| Crystal | Symmetry | Case | Theory | Remark | Result |
|---|---|---|---|---|---|
| ordered Zr0.5Ti1.5C | Pmma | - | ML-r²SCAN | - | compression modulus 151 GPa |
| ordered In1.5Al3.5Zn | R-3m | - | ML-r²SCAN | - | shear modulus 17.3 GPa |
| Ti14Li4K12TeS35 | P1 | phosphorus interstitial defect (P_i) | an ML model of the study of a defect (r2SCAN+rVV10, against HSE06's band edges) | further charges may be stable | defect formation energy at mid-gap under the most favorable growth conditions 1.23 eV |
| MoCa3N4 | Pmn21 | V_Ca migration, ion charge: 2, path: the easiest | ML-HSE06 on a learned potential's paths | - | migration barrier 1.05 eV |
| bilayer PbBi2Te4 | - | - | ML-r2SCAN+rVV10 | this method failed a lab check | work of separation 0.307 J/m² |
| LaRb2Cl5 (010) | Pnma | - | ML-r2SCAN+rVV10 | - | valence band maximum below the vacuum level 6.57 eV |
| Y2CaTe4 | C2/m | - | ML-r2SCAN+rVV10 | - | shear modulus 20.7 GPa |
| Hg2Cu2O5 | I41/a | - | ML-r2SCAN+rVV10 | - | formation energy -0.48 eV atom⁻¹ |
| NbCrF6 | P-1 | (101) surface, from the bulk band edges | ML-HSE | - | valence band maximum below the vacuum level 5.82 eV |
| GaAlO3 | R3c | O vacancy | ML-r2SCAN with HSE06 band edges | further charges may be stable | ε(+1/0) − E_v 3.68 eV |
| amorphous germanium-arsenic-tellurium (5 at.% Ge, 13 at.% As and 82 at.% Te) | - | - | ML-HSE | a learned potential made the glass | predicted E_g excluding tail states 1.19 eV |
| ordered Sr0.25Ca0.75Br2 | R-3m | - | ML-r2SCAN+rVV10 | - | hole effective mass 1.47 m0 |
| Pd5Al5Zn | P-1 | - | ML-r²SCAN | - | bare plasma frequency ω_pl 5.63 eV |
| CoTi4La2Si4 (117) | Fmmm | - | ML-r²SCAN | - | work function φ 3.56 eV |
| Ag3PS4(110) [Pmn21] deposited on YB4(001) [P4/mbm] | - | - | ML-r2SCAN+rVV10 | this method failed a lab check | work of separation 2.24 J/m² |
| In2AlCa9P9 | Cmce | at 300 K | ML-r2SCAN+rVV10 | - | κ_L (isotopically pure) 1.78 W/m·K |
| Ni(111) on W5Si3(101) (W5Si3 structure) | - | - | ML-r2SCAN+rVV10 | this method failed a lab check | work of separation 4.50 J/m² |
| FeNb3O6 | P6322 | (0001) surface | ML-RPBE | - | ΔE_O (RPBE) 0.58 eV |
| carbon | R-3m | isolated Co impurity | ML-r2SCAN+rVV10 | - | ΔH_sol (elemental solute reference) 5.04 eV |
| Cr(110)/single-layer HfSe2 contact | - | - | ML-r2SCAN+rVV10 | - | energy per unit area to separate the interface into unrelaxed slabs 1.88 J/m² |
| GaAs/HgxZn1−xSe (x = 0.5625) heterostructure, (110) orientation, at the in-plane lattice constant of GaAs | - | - | ML-HSE06+SOC | this method failed a lab check | valence band offset E_v(GaAs) − E_v(Hg0.5625Zn0.4375Se) 0.19 eV |
| a-SiO2 with a largely disordered IrMg overlayer | - | - | ML-r²SCAN | a learned potential made the glass; this method failed a lab check | eWF 3.64 eV |
| InxAl1−xAs (x = 0.125)/In0.4375Al0.125Ga0.4375P heterostructure, (110) orientation, at the in-plane lattice constant of GaP | - | - | ML-HSE06+SOC | this method failed a lab check | valence band offset E_v(In0.125Al0.875As) − E_v(In0.4375Al0.125Ga0.4375P) 0.18 eV |
| amorphous Si38.5Sr2.9O15.8N42.8 | - | - | ML-r²SCAN | a learned potential made the glass | static dielectric constant 8.2 |